The numbers that follow are not calculations or measurements: all are machine-learned estimates of what the specified method would give. Some random noise has been added.

For the separation energy per unit area (after relaxation, impurity kept on the side that minimizes the energy) for B-terminated VB2(0001) (aluminium diboride type) covered first with 3/4 ML of zirconium and then with Ru(0001) (remark: this method has passed no lab check, and failed one on pairs that react), the ML-predicted r2SCAN+rVV10 value is 5.4 J/m^2.
For reference, the ML-predicted r2SCAN meta-GGA interface segregation energy (lowest-energy interface site minus semiconductor bulk site) for ScSi on Si(111) with substitutional arsenic at the interface (remark: an idealized interface) is -1.2 eV.
The table lists the ML-predicted HSE06 hybrid DFT binding energy (positive if they attract) (between neutral defects) for a defect pair of a substitutional In atom and Li in an interstitial position in diamond cubic Si (Fd-3m) as about 1.4 eV.
Property: binding energy (positive if they attract) (between neutral defects); system: the Mn_i–F_i pair in zincblende CdTe; ML-predicted HSE06 hybrid DFT value: 2.1 eV.
For the relaxed adhesion energy (work per area to split the interface, minimized over which surface keeps the impurity) for TiAl(101) on Ta2C(01-12) (anti-CdI2 type) with carbon impurities at 1.2e15 cm⁻² trapped beneath the film (remark: this method has passed no lab check, and failed one on pairs that react), the ML-predicted r2SCAN+rVV10 value is about 3.6 J/m^2.
For the Pt(111)-on-Al2SiO5(001) (andalusite type) interface carrying 4.9e14 atoms/cm² of sulfur (remark: not checked against measurements), we find the ML-predicted r2SCAN meta-GGA work of separation (relaxed separated slabs minus the joined interface, per unit area, with the impurity on its preferred side) to be 0.18 J/m^2.
What does ML-predicted r2SCAN meta-GGA give for the bulk-to-interface transfer energy (dopant energy at the best interface site minus that in the semiconductor) of Nb on Ge(111) with the tantalum interstitial at the interface (remark: an idealized interface)? -4.13 eV.
For a single iron interstitial placed at the AuZn (relaxed from COD 1510322)-on-Ge(001) interface (remark: an idealized interface), the segregation energy (best interface site versus semiconductor bulk, negative values favour pile-up) at the ML-predicted r2SCAN meta-GGA level of theory is -1.8 eV.
ML-predicted r2SCAN meta-GGA relaxed separation work for an interface holding 5.8 oxygen atoms per square nanometre between Al(111) and MgB-terminated MgB2(10-14) (aluminium diboride type) (remark: not checked against measurements): 1.7 J/m^2.
In the case of the Sn_Ge-Te_Ge complex in diamond-cubic Ge, the binding energy of the complex for neutral defects (isolated defects minus complex) from ML-predicted HSE06 hybrid DFT is about 0.5 eV.
